Pm-3m PdCu3(110) on F-43m MgO(110) by ML-r²SCAN+rVV10 with HSE06 band edges (remark: this method failed a lab check) -> electron injection barrier 2.46 eV
Fm-3m Cu(110) on Fm-3m CdO(100) by ML-r²SCAN+rVV10 with HSE06 band edges (remark: this method failed a lab check) -> electron injection barrier -0.89 eV
orthorhombic AlGaN2(010) [wurtzite (10-10)] contacted by hexagonal MoC(10-10), coincidence cell 2 by ML-r²SCAN+rVV10 with HSE06 band edges (remark: this method failed a lab check) -> electron injection barrier 1.61 eV
P4/mmm CuAu(001) on Cmc21 Sr2Nb2O7(010) by ML-r²SCAN+rVV10 with HSE06 band edges (remark: this method failed a lab check) -> electron injection barrier -0.03 eV